Machine-learning estimates, not calculations

Migration of interstitial Ru in C (Fd-3m) (diamond-cubic, charge +2) was studied in surrogate HSE06, where its hopping barrier for long-range diffusion equals 3.35 eV.